Panel (b): Dy0.99Sr2.01TiFeO6.76 (I4/mmm), room-temperature ML-estimated cell parameter a 5.135 Å.
Thanks — so AgFe0.92Te0.08Ga2.06 (P63/mmc) has an ML-estimated lattice constant a of 0.581 nm, right?
Short answer: ML-estimated a lattice parameter of GeSTe (No. 164) is 4.780 Å.